Task: estimate the ML-r2SCAN meta-GGA result for Ru in Ti at 800 K.
Answer: free energy of segregation to grain boundaries -0.53 eV